Q: What does an ML model of the study of adsorption in HSE06+D4 (starting from r2SCAN's structures) give for a (1 0 1) slab of orthorhombic SnTiY₂O₇ in Imma, No. 74?
A: The OH adsorption energy (HSE06+D4) is 0.5 eV.

Q: What does ML-DFT-HSE06 give for tetragonal Ti₂Sc₃B₄N₃ in P4/mmm, No. 123?
A: The estimated E_gap is 0.0 eV.